Formula; Space group; System; Method; Remark; Result
amorphous Si86Tb14 oxynitride with 26% N; -; -; an ML model of a learned potential; -; density 3.12 g/cm³
Sr2WO4S; Cmc21; -; ML-r²SCAN; -; shear modulus 26.6 GPa
ScSe/SiGe(110) interface; -; -; ML-r2SCAN with HSE06 band edges; this method failed a lab check; electron barrier 0.84 eV
SnSe; No. 225; Se interstitial migration, path: the easiest; ML-r2SCAN on a learned potential's paths; -; migration barrier 0.30 eV
Ru2NbB3; No. 63; -; ML-GGA-PBEsol; -; estimated band gap 0.00 eV
CuPd(110) in contact with Al-terminated γ-LiAlO2-type LiAlO2(101); -; -; ML-r2SCAN+rVV10 with HSE06 band edges; -; electron barrier 3.56 eV
Se36H34N2VO6; P-1; -; ML-r2SCAN+rVV10; -; bulk modulus 14.3 GPa
MoNi10O18; No. 1; -; ML-r2SCAN+U; -; energy of formation -1.05 eV per atom
RuCu2O5; No. 4; -; ML-r²SCAN; -; energy of formation -0.79 eV per atom
Ir(111) in contact with sinoite-type Si2N2O(110); -; -; ML-r2SCAN+rVV10 with HSE06 band edges; -; electron barrier 4.56 eV
AgMg/a-ZrO2 interface; -; -; ML-r²SCAN; a learned potential made the glass; unrelaxed work of separation 1.92 J/m²
Al2GeO5; Pnnm; Al and Ge on each other's sites, charge: 0; ML-r²SCAN; -; energy to exchange two nearby atoms 0.56 eV